Estimates from a network trained on simulations (not calculations):

tetragonal K6SiO5 (space group I4mm); ML-DFT (r2SCAN); longitudinal piezoelectric g constant maximised over direction 84 mV m/N
orthorhombic GaIrO3 (space group Pna2_1); ML-DFT (r2SCAN); longitudinal piezoelectric g constant maximised over direction 37 mV m/N
trigonal SnZnO2 (space group P3m1); ML-DFT (r2SCAN); longitudinal piezoelectric g constant maximised over direction 192 mV m/N
tetragonal BTON (space group P4mm); ML-DFT (r2SCAN); longitudinal piezoelectric g constant maximised over direction 145 mV m/N
tetragonal SrPt2S3 (space group P4_12_12); ML-DFT (r2SCAN); longitudinal piezoelectric g constant maximised over direction 1 mV m/N
triclinic Pa4VO12 (space group P1); ML-r2SCAN+U and HSE06; longitudinal piezoelectric g constant maximised over direction 45 mV m/N
orthorhombic SrZnSe2 (space group Pmn2_1); ML-DFT (r2SCAN); longitudinal piezoelectric g constant maximised over direction 97 mV m/N
orthorhombic KCuS4 (space group P2_12_12_1); ML-r2SCAN+rVV10 and r2SCAN; longitudinal piezoelectric g constant maximised over direction 36 mV m/N
monoclinic MgAl2In6NiS14 (space group Pm); ML-r2SCAN and HSE06; longitudinal piezoelectric g constant maximised over direction 55 mV m/N
monoclinic InSiAgHg3Se2S5 (space group Pc); ML-DFT (r2SCAN); longitudinal piezoelectric g constant maximised over direction 96 mV m/N
orthorhombic Hg5Ir2O10 (space group C222_1); ML-PBEsol+U; longitudinal piezoelectric g constant maximised over direction 8 mV m/N
monoclinic CH4Ti(CH3)O(PO4) (space group P2_1); ML-r2SCAN+U+rVV10 and HSE06; longitudinal piezoelectric g constant maximised over direction 139 mV m/N
hexagonal Sc3NiAlS7 (space group P6_3); ML-r2SCAN and HSE06; longitudinal piezoelectric g constant maximised over direction 49 mV m/N
orthorhombic Sb4TeSeO12 (space group P2_12_12); ML-r2SCAN+rVV10 and r2SCAN; longitudinal piezoelectric g constant maximised over direction 8 mV m/N
Cd2Si2As3P (space group C2); ML-DFT (r2SCAN); longitudinal piezoelectric g constant maximised over direction 9 mV m/N
rhombohedral Zn2TlSbO6 (space group R3); ML-DFT (r2SCAN); longitudinal piezoelectric g constant maximised over direction 39 mV m/N